ML estimates for real and hypothetical materials:

rhombohedral Co3CuSi4 (space group R3) by ML-DFT (r2SCAN) => ρ_calc 6.64 g/cm³